Surrogate-model predictions

ML-estimated r2SCAN+rVV10 run on P-6m2 WC(10-10)/I-42d CdSiAs2(110) stack (remark: this method failed a lab check: work of separation) finished: work of separation = 1.7 J/m²
ML-estimated r2SCAN+rVV10 run on Cmmm Ta5B6(010) on P6/mmm NbB2(10-11) finished: work of separation = 4.21 J/m²
ML-estimated r2SCAN+rVV10 run on P6/mmm SrPd5(10-10) on Fd-3m LiZn(111) finished: work of separation = 3.02 J/m²
ML-estimated r2SCAN+rVV10 run on Fm-3m Cu(111) on P-6c2 BaTiSi3O9(0001) (remark: this method failed a lab check: work of separation) finished: work of separation = 1.08 J/m²
ML-estimated r2SCAN+rVV10 run on Pmmn Cu3Al(021)/Pnma SrCaSn(001) stack (remark: this method failed a lab check: work of separation) finished: work of separation = 1.73 J/m²
ML-estimated r2SCAN+rVV10 run on P63/mmc Ti2GaN(0001)/P6322 BaAl2O4(10-10) stack (remark: this method failed a lab check: work of separation) finished: work of separation = 2.27 J/m²
ML-estimated r2SCAN+rVV10 run on P4/mmm TiAlN2(001) [rock salt (100)]/Pm-3m TmMg(100) stack finished: work of separation = 2.29 J/m²
ML-estimated r2SCAN+rVV10 run on P4/mcc NbTe4(111) on P-3m1 CaMg2Sb2(0001) (remark: this method failed a lab check: work of separation) finished: work of separation = 0.68 J/m²
ML-estimated r2SCAN+rVV10 run on I4/mmm NbGa3(101)/I4/mcm Mo5Si3(101) stack finished: work of separation = 3.92 J/m²
ML-estimated r2SCAN+rVV10 run on P63/mmc V2AlC(0001)/Pm-3m NdZn(100) stack finished: work of separation = 3.5 J/m²
ML-estimated r2SCAN+rVV10 run on Pm-3m HoMg(100)/R-3m CuGaO2(01-12) stack (remark: this method failed a lab check: work of separation) finished: work of separation = 2.67 J/m²
ML-estimated r2SCAN+rVV10 run on P63/mmc CuS(0001) on P4/nmm BiOF(001) (remark: this method failed a lab check: work of separation) finished: work of separation = 0.58 J/m²